Estimates, from a fitted model

# ML-estimated energy of formation [eV per atom]; ML-estimated bulk modulus [GPa]; ML-estimated volume per atom [Å³]
Yb₂Ta₂Bi₂PdO₁₂: -2.58 117 13.14
SiSe (silicon monoselenide): -0.43 27.1 24.2
Ca2ScYO5: -3.64 124 13.62
Rb0.184Co2.07Cu0.736S4: -0.54 100 15.92
KN10: 0.37 15.4 14.47
SiCu₂: -0.06 134 12.76
Sc₆PtS₂O₁₆: -2.88 120 12.39
In₂Ga: -0.03 46.2 23.9
SnSiTe₃: -0.23 25.8 31.3
La2Rb3Br9: -2.21 16.6 35.9
Bi₂Se₁.₄Te₁.₆: -0.22 40.4 31.3
SnH₉C₄Br₃: -0.20 8.7 14.60
Mg2.58Al0.42O4 (space group Fd-3m): -2.90 159 9.79
K₄CaBr₆: -2.15 15.7 34.4
V₀.₅Hg₀.₅S₁.₃₃ (space group C2/m, monoclinic): -0.69 49.9 19.91
P₂IrO₇: -1.89 58 12.33